Formula	Method	Free energy of segregation to grain boundaries [eV]
Sn-doped Pd at 550 K	ML-r²SCAN	-0.3
S in Al at 500 K	ML-r²SCAN	-1.1
Bi in Ag at 700 K	ML-r²SCAN	-0.3
Nb-doped Al at 750 K	ML-r²SCAN	-0.4
Si-doped Pd at 600 K	ML-r²SCAN	-0.9
Tc-doped Al at 800 K	ML-r²SCAN	-0.3
O-doped Pd at 550 K	ML-r²SCAN	-0.6
Tc in Pt at 850 K	ML-r²SCAN	0.0
H-doped Ag at 550 K	ML-r²SCAN	0.0
Ga-doped Cu at 400 K	ML-r²SCAN	-0.2
H in Mo at 750 K	ML-r²SCAN	-0.8
Mn-doped Ti at 450 K	ML-r²SCAN	-0.2